Rough figures, taken from calculations and perturbed at random

With approximate HSE06, we obtain for the C_O-Zr_Hf pair in ferroelectric orthorhombic HfO2 a thermodynamic +1/-2 level above the valence band of 2.93 eV.

With approximate HSE06, we obtain for the nearest-neighbour pair of Zr on the Si sublattice and the C-on-O substitution in alpha-quartz SiO2 (P3221) (remark: C_O–Zr_Si(+2) may not be converged; the host may rearrange around C_O–Zr_Si(+1)) a ε(+2/+1) − E_V of 2.42 eV.

Calculations on B vacancy in bulk hexagonal BN with approximate HSE06 (remark: v_B(-3) may not be converged; v_B can rearrange into a lower defect) yield an energy of the -2/-3 transition above the valence band top of 4.6 eV.

With approximate HSE06, we obtain for Cl at a site normally held by C as a nearest neighbour of a single Sc atom replacing Si in 4H-SiC a transition level above valence band (+2/+1) of 2.09 eV.

With approximate HSE06, we obtain for a P_C substitution in C (Fd-3m) a +1/0 charge-state transition energy above the VBM of 5.19 eV.

Calculations on a missing Ge atom beside substitutional P on the Si sublattice in SiGe, ordered as zinc blende (the real alloy is random) with approximate HSE06 (remark: P_Si–v_Ge(-1) can rearrange into a lower defect; P_Si–v_Ge(-2) can rearrange into a lower defect) yield an energy of the -1/-2 transition above the valence band top of 0.73 eV.

With approximate HSE06, we obtain for the nearest-neighbour configuration of a single O atom replacing N and one Zr atom in place of a host Al atom in 2H-AlN a ε(-1/-2) − E_V of 5.52 eV.

With approximate HSE06, we obtain for the Mn_Ga-Zn_Ga complex in alpha-GaN a 0/-1 ionization level above the VBM of 1.62 eV.

Calculations on a complex of the N_O substitutional defect and N at a site normally held by O at nearest-neighbour separation in monoclinic ZrO2 with approximate HSE06 yield a transition level above valence band (+4/+3) of 1.56 eV.

With approximate HSE06, we obtain for F on O's site next to N on O's site in hexagonal La2O3 (P-3m1) (remark: the host may rearrange around F_O–N_O(+6); F_O–N_O(+6) may not be converged; the host may rearrange around F_O–N_O(+5); F_O–N_O(+5) may not be converged) a E(+6/+5) − E_VBM of 0.6 eV.